{"formula": "Na2LaTcO6", "sg": "P2_1", "case": "(10-2) surface plane", "xc": "ML-r²SCAN", "surface energy [J/m²]": 0.57}
{"formula": "Pt2Mg", "sg": "Pnma", "case": "(121) surface plane", "xc": "ML-r²SCAN", "surface energy [J/m²]": 1.58}
{"formula": "BaCa3Pd", "sg": "I4mm", "case": "(110) surface plane", "xc": "ML-r²SCAN+rVV10", "surface energy [J/m²]": 0.52}
{"formula": "RbTiNbO5", "sg": "Pnma", "case": "(112) surface plane", "xc": "ML-r²SCAN", "surface energy [J/m²]": 0.72}
{"formula": "Ce5BaIn2", "sg": "R-3m", "case": "(10-14) surface plane", "xc": "ML-r²SCAN", "surface energy [J/m²]": 0.78}
{"formula": "Na2TaVS5", "sg": "Cm", "case": "(310) surface plane", "xc": "ML-r²SCAN", "surface energy [J/m²]": 0.32}
{"formula": "Ta13Nb2", "sg": "P4_2/mnm", "case": "(201) surface plane", "xc": "ML-r²SCAN", "surface energy [J/m²]": 2.76}
{"formula": "Fe3AlH", "sg": "Pm-3m", "case": "(221) surface", "xc": "ML-r²SCAN", "surface energy [J/m²]": 1.90}
{"formula": "InFe2Te2", "sg": "Cmmm", "case": "(041) surface", "xc": "ML-r²SCAN", "surface energy [J/m²]": 0.27}
{"formula": "Ba3TlSn4O6", "sg": "Pm-3m", "case": "(321) surface plane", "xc": "ML-r²SCAN", "surface energy [J/m²]": 0.41}
{"formula": "Mg4BAsSe4", "sg": "P3m1", "case": "(01-13) surface plane", "xc": "ML-r²SCAN+rVV10", "surface energy [J/m²]": 0.59}
{"formula": "Mg2NiZn3", "sg": "R-3m", "case": "(01-12) surface plane", "xc": "ML-r²SCAN", "surface energy [J/m²]": 1.34}